Output of a DFT surrogate for known or invented materials (not simulated directly)

ML-DFT-r2SCAN gives orthorhombic Pd5Sc (Cmmm) a resistivity times mean free path along worst axis of 15.5 ×10⁻¹⁶ Ω m².

ML-DFT-r2SCAN gives rhombohedral Rh14Co7Zn8Ba8 (R-3m) a resistivity times mean free path along worst axis of 73 ×10⁻¹⁶ Ω m².

ML-DFT-r2SCAN predicts that AgGa2 (Cmmm) has a resistivity times mean free path along worst axis of 11.1 ×10⁻¹⁶ Ω m².

ML-DFT-r2SCAN predicts that orthorhombic In5ZnPtSr (Imm2) has a resistivity times mean free path along worst axis of 23.1 ×10⁻¹⁶ Ω m².